These calculated values have been blurred a little, so none is exact.

Question: For an interstitial hydrogen atom at the interface of In0.25Ga0.75N grown on (0001)-oriented GaN (2.85×10¹⁴ atoms/cm²), what is the segregation energy from bulk In0.25Ga0.75N in approximate HSE06? Answer: -0.02 eV.
What does approximate HSE06 give for the impurity energy at the interface relative to the Si interior of substitutional Bi on Ge or Si sites at the Ge/Si(110) interface (1.59×10¹⁴ atoms/cm²)? 0.04 eV.
Approximate HSE06 segregation energy from bulk Si0.75Ge0.25 for Zn in place of Ge or Si at the interface of Si0.75Ge0.25 on Si(110) (1.19×10¹⁴ per cm²) (remark: the alloy is an ordered stand-in): about 0.03 eV.
Approximate HSE06 puts the segregation energy from bulk Si0.25Ge0.75 for O in an interfacial interstitial site of the Ge-on-Si0.25Ge0.75(001) heterostructure (1.59×10¹⁴ atoms/cm²) (remark: the alloy is an ordered stand-in) at 0.03 eV.
The segregation energy from bulk GaN obtained with approximate r²SCAN for interfacial N-site As in the In0.25Ga0.75N/GaN(0001) heterostructure (0.71×10¹⁴ atoms/cm²) is -0.5 eV.
As for an interstitial chlorine atom at the interface of Al0.25Ga0.75As grown on (001)-oriented GaAs (1.56×10¹⁴ atoms/cm²), the segregation energy from bulk Al0.25Ga0.75As with approximate r²SCAN comes out at about 0.0 eV.
With approximate r²SCAN, the segregation energy from bulk GaAs for interfacial As-site C in the AlAs/GaAs(001) heterostructure (0.78×10¹⁴ atoms/cm²) is -0.5 eV.
